Predictions of a model fitted to DFT for materials that may not exist (not first-principles results):

Task: estimate the ML-r²SCAN+rVV10 with HSE06 band edges result for N substituting for Sn (NSn) in orthorhombic SnMgAsP (I2_12_12_1) (in the growth that favours it most) (remark: further charges may be stable).
Answer: energy of defect formation with the Fermi level at the gap centre 3.4 eV

Task: estimate the ML model of the study of a defect (r²SCAN+rVV10, against HSE06's band edges) result for Ti substituting for P (TiP) in monoclinic LuTlP2S6 (P2_1) (remark: further charges may be stable).
Answer: formation energy of the defect with the Fermi level at mid-gap, under growth conditions that favour it 1.1 eV

Task: estimate the ML model of the study of a defect (r²SCAN, against HSE06's band edges, with one trapped carrier's self-interaction removed) result for interstitial H (H_{i}) in monoclinic ZrGe2O6 (C2/c) (remark: further charges may be stable).
Answer: formation energy of the defect with the Fermi level at mid-gap, under growth conditions that favour it 0.2 eV

Q: What does ML-r²SCAN+rVV10 with HSE06 band edges give for F substituting for Te (FTe) in tetragonal ordered ZnTe0.5Se0.5 (I-42d) (in the growth that favours it most) (remark: further charges may be stable)?
A: The energy of defect formation with the Fermi level at the gap centre is 1.6 eV.

Q: What does ML-r²SCAN+rVV10 with HSE06 band edges give for interstitial Cu in InGa3As4 (P-43m) (in the growth that favours it most) (remark: further charges may be stable)?
A: The energy of defect formation with the Fermi level at the gap centre is 1.2 eV.

Q: What does ML-r²SCAN with HSE06 band edges give for interstitial Sr (Sr_{i}) in rhombohedral strontium cyanamide (R-3m) (in the growth that favours it most) (remark: further charges may be stable)?
A: The energy of defect formation with the Fermi level at the gap centre is 0.9 eV.

Q: What does ML-r²SCAN with HSE06 band edges give for Cl substituting for O (ClO) in trigonal Sr7Na2O8 (P-3m1) (in the growth that favours it most) (remark: further charges may be stable)?
A: The energy of defect formation with the Fermi level at the gap centre is 0.3 eV.

Q: What does an ML model of the study of a defect (r²SCAN+rVV10, against HSE06's band edges) give for N substituting for Se (NSe) in orthorhombic ordered Hg0.25Zn0.75Se (Pmn2_1) (remark: further charges may be stable)?
A: The formation energy of the defect with the Fermi level at mid-gap, under growth conditions that favour it is 3.1 eV.

Task: estimate the ML-r²SCAN with HSE06 band edges result for O vacancy in Ag2SO4 (Fddd) (in the growth that favours it most) (remark: further charges may be stable).
Answer: energy of defect formation with the Fermi level at the gap centre 1.4 eV

Task: estimate the ML model of the study of a defect (r²SCAN, against HSE06's band edges) result for interstitial Ag (Ag_{i}) in monoclinic SnZnNi2O4 (P2/c) (remark: further charges may be stable).
Answer: formation energy of the defect with the Fermi level at mid-gap, under growth conditions that favour it 2.9 eV

Q: What does ML-r²SCAN with HSE06 band edges give for a Sb-site vacancy (VSb) in orthorhombic BiSbS3 (Pnma) (in the growth that favours it most) (remark: further charges may be stable)?
A: The energy of defect formation with the Fermi level at the gap centre is 1.0 eV.

Q: What does ML-r²SCAN+rVV10 with HSE06 band edges give for Nb substituting for Mo (NbMo) in trigonal ordered MoSe1.5S0.5 (P3m1) (in the growth that favours it most) (remark: further charges may be stable)?
A: The energy of defect formation with the Fermi level at the gap centre is -0.3 eV.